Crystal, Symmetry, Method, Plasma energy [eV]
V2In3, I4/mmm, ML-r²SCAN, 2.71